Neural-network predictions for real and hypothetical materials (not calculations)

Calculations on Au2SnSe3 (Cc) with ML-r2SCAN+rVV10 yield an average electron effective mass of 0.30 mₑ.

Calculations on Pm-3m LaAlO3(110) on Fm-3m PbSe(100) with ML-r2SCAN+rVV10 with HSE06 band edges yield a valence band offset Ev(LaAlO₃) − Ev(PbSe) of -2.83 eV.

Calculations on a LaSn₃/diamond(001) Schottky junction with ML-r²SCAN yield an interfacial energy per unit area (γ_int) of 4.02 J/m2.

With ML-HSE06, we obtain for Ca₂CuGe₂O₇ (P4̄2₁m, #113) a predicted band gap of 3.72 eV.